{"formula": "film of a-Si₀.₇Al₀.₃O₀.₇₄N₀.₇₄ on GaN", "xc": "ML-r2SCAN with hybrid band edges", "remark": "a learned potential made the glass; this method failed a lab check", "electron barrier [eV]": 2.81}
{"formula": "CdIn₄P₄Se", "sg": "R3m, No. 160", "case": "H in an interstitial position", "xc": "ML-HSE", "remark": "further charges may be stable", "transition level above valence band (+1/0) [eV]": 1.25}
{"formula": "PbSnO₃/KNbO₃, strained to AgTaO₃ (001)", "xc": "an ML model of a dielectric-dependent hybrid with spin–orbit coupling", "remark": "this method failed a lab check", "hole barrier from the first layer into the second [eV]": 0.52}
{"formula": "Co(0001) on WO3(−101) (monoclinic tungsten trioxide structure)", "xc": "ML-r2SCAN+rVV10 with HSE06 band edges", "electron barrier [eV]": -0.01}
{"formula": "Bi₂Ni₂S₅", "sg": "C2/m, No. 12", "case": "(201̄) facet", "xc": "ML-r²SCAN", "ionization potential [eV]": 5.05}
{"formula": "Mn2Ca2Sn2Te5", "sg": "P-3m1", "xc": "ML-r2SCAN+rVV10", "shear modulus [GPa]": 21.6}
{"formula": "TlMgN", "sg": "P4/nmm, No. 129", "case": "(101) facet", "xc": "ML-r²SCAN", "work function [eV]": 3.79}
{"formula": "Zn2F", "sg": "P-3m1", "xc": "ML-r²SCAN", "predicted band gap [eV]": 0.00}